Machine-learning estimates, not calculations

- monoclinic HfO2 (P2_1/c), pair made of a vanadium interstitial and S on the O site: ML-hybrid DFT (HSE06) pairing energy (positive means attraction) for neutral pair from neutral constituents 0.5 eV